Estimated by a model fitted to DFT

At the estimated hybrid DFT (HSE06) level, a Mg-for-Hf substitution paired with vanadium at an interstitial site in baddeleyite-type hafnium dioxide (remark: shallow levels aren't counted) shows a (2-/-) thermodynamic transition level above the valence band edge of 4.69 eV.